Machine-learning estimates, not calculations

| compound | system | theory | remark | transition level (4+/2+) below Ec [eV] |
|---|---|---|---|---|
| monoclinic HfO₂ | complex of P incorporated on the O sublattice and Y incorporated on the Hf sublattice | ML-HSE | shallow levels aren't counted | 3.53 |